Predictions of a model fitted to DFT for known or invented materials (not simulated directly)

Li3CeAl3Pd15(31-1) surface (C2/m, No. 12) by ML-r2SCAN meta-GGA → WF 4.23 eV
amorphous Ti67Mg22Mo7W4 by ML-r2SCAN meta-GGA (remark: a learned potential made the glass) → energy of formation from the elements 0.18 eV/atom
Ba2NdRuO6 (Fm-3m) by ML-r2SCAN meta-GGA (remark: without LO-TO splitting) → highest-frequency Γ mode without LO–TO splitting 770 cm^-1
C2H10CdF4N2(001) surface (P21/c, No. 14), from the bulk band edges by ML-r2SCAN+rVV10 → VBM depth below vacuum 7.55 eV